Surrogate-model predictions

* alpha-Al2O3 (space group R-3c), Y on Al's site next to interstitial H: surrogate HSE06 (remark: shallow levels aren't counted) E(+1/−1) - E$_{VBM}$ 5.42 eV
* bixbyite In$_2$O$_3$ (space group Ia$\bar{3}$, No. 206), S–W complex (S$_{\mathrm{O}}$–W$_{\mathrm{In}}$): ML-predicted HSE06 (remark: shallow levels aren't counted) E(+5/+3) - E$_{VBM}$ 0.76 eV
* ferroelectric orthorhombic HfO$_2$, Re–O complex (Re$_{\mathrm{Hf}}$–O$_{\mathrm{i}}$): ML-estimated HSE06 (remark: shallow levels aren't counted) E(+1/0) - E$_{VBM}$ 2.69 eV
* diamond cubic Si (space group Fd-3m), Au on Si's site next to Sn on Si's site: ML-predicted HSE06 (remark: shallow levels aren't counted) E(0/−1) - E$_{VBM}$ 0.67 eV
* alpha-GaN, Cu–In complex (Cu$_{\mathrm{Ga}}$–In$_{\mathrm{Ga}}$): ML-predicted HSE06 (remark: shallow levels aren't counted) E(−1/−2) - E$_{VBM}$ 1.77 eV
* monoclinic ZrO$_2$ (space group P2$_1$/c, No. 14), C–Co complex (C$_{\mathrm{O}}$–Co$_{\mathrm{i}}$): estimated HSE06 (remark: shallow levels aren't counted) E(+1/0) - E$_{VBM}$ 2.77 eV
* 4H-SiC (space group P63mc), interstitial Be next to interstitial N: ML-predicted HSE06 (remark: shallow levels aren't counted) E(+2/+1) - E$_{VBM}$ 0.2 eV
* wurtzite AlN (space group P63mc), Cl on N's site next to interstitial Al: ML-estimated HSE06 (remark: shallow levels aren't counted) E(+4/+3) - E$_{VBM}$ 2.84 eV
* alpha-quartz SiO$_2$ (space group P3$_2$21, No. 154), Be–Ga complex (Be$_{\mathrm{Si}}$–Ga$_{\mathrm{Si}}$): ML-estimated HSE06 (remark: shallow levels aren't counted) E(−1/−2) - E$_{VBM}$ 3.21 eV
* HfSiO$_4$ (space group I4$_1$/amd, No. 141), Sc–Cu complex (Sc$_{\mathrm{Si}}$–Cu$_{\mathrm{i}}$): estimated HSE06 (remark: shallow levels aren't counted) E(+1/0) - E$_{VBM}$ 2.75 eV
* BN (space group F$\bar{4}$3m, No. 216), W–H complex (W$_{\mathrm{B}}$–H$_{\mathrm{i}}$): surrogate HSE06 (remark: shallow levels aren't counted) E(+4/+2) - E$_{VBM}$ 0.85 eV
* C (space group Fd$\bar{3}$m, No. 227), S–Co complex (S$_{\mathrm{C}}$–Co$_{\mathrm{i}}$): ML-HSE06 (remark: shallow levels aren't counted) E(+2/+1) - E$_{VBM}$ 1.52 eV
* beta-Ga2O3 (space group C2/m), In on Ga's site next to Na on Ga's site: ML-predicted HSE06 (remark: shallow levels aren't counted) E(−1/−2) - E$_{VBM}$ 1.39 eV
* ordered Hf$_{0.5}$Zr$_{0.5}$O$_2$ (space group Pc, No. 7), Be–Si complex (Be$_{\mathrm{Hf}}$–Si$_{\mathrm{Hf}}$), ordered alloy: surrogate HSE06 (remark: shallow levels aren't counted) E(+2/+1) - E$_{VBM}$ 0.59 eV
* anatase TiO$_2$, P–Se complex (P$_{\mathrm{Ti}}$–Se$_{\mathrm{O}}$): ML-predicted HSE06 (remark: shallow levels aren't counted) E(+3/+1) - E$_{VBM}$ 1.89 eV